Machine-learning estimates, not calculations

diamond-cubic Ge (Fd-3m), P substituting for Ge paired with Zn in place of one Ge atom / surrogate HSE06 / binding energy (positive if they attract) (Fermi level at the conduction band's bottom) 0.9 eV
2H-MoS2 (P63/mmc), nearest-neighbour pair of an interstitial N atom and the C-on-S substitution / ML-estimated HSE06 / binding energy (positive if they attract) (C_S(0) + N_i(0) → C_S–N_i(0)) 2.19 eV
3C-SiC (F-43m), Ge on C's site next to interstitial F / estimated HSE06 / binding energy for E_F pinned at mid-gap 0.23 eV
wurtzite AlN (P63mc), O atom at an interstitial site beside Ba substituting for Al / surrogate HSE06 / binding energy (positive if they attract) (Ba_Al(-1) + O_i(-2) → Ba_Al–O_i(-3)) -0.25 eV
wurtzite GaN (P63mc), complex of a Co interstitial and a Li interstitial / ML-HSE06 / binding energy (Fermi level at the valence band's top) -0.88 eV
HfZrO4 (Pc), complex of Ag substituting for Hf and W on the Hf site, an ordered alloy / ML-predicted HSE06 / association energy for Ag_Hf(-3) + W_Hf(-2) → Ag_Hf–W_Hf(-5) -0.52 eV
sinoite (disilicon dinitride oxide), pair made of interstitial vanadium and substitutional strontium on the silicon site / surrogate HSE06 / binding energy of the complex (Sr_Si[2-] + vanadium_i[+] → (Sr_Si-vanadium_i)[-], energy released on pairing) 2.47 eV
zinc-blende GaAs, Mo replacing a Ga atom next to substitutional Sn on the Ga sublattice / estimated HSE06 / complex binding energy for total charge 0 0.32 eV
rock-salt MgO, nearest-neighbour configuration of the Cl_i defect and Cl substituting for O / ML-predicted HSE06 / neutral complex dissociation energy 3.07 eV
h-BN, complex of gallium replacing a nitrogen atom and germanium replacing a boron atom / ML-estimated HSE06 / binding energy in the neutral charge state 2.7 eV
α-quartz SiO2, nearest-neighbor pair of phosphorus at a silicon site and substitutional lithium on the silicon sublattice / ML-predicted HSE06 / binding energy (positive if they attract) (Li_Si(0) + P_Si(+1) → Li_Si–P_Si(+1)) 1.31 eV
rutile GeO2, complex of a Zn_Ge substitution and interstitial Ge / ML-HSE06 / binding energy (positive if they attract) (Zn_Ge(-2) + Ge_i(+4) → Zn_Ge–Ge_i(+2)) 4.64 eV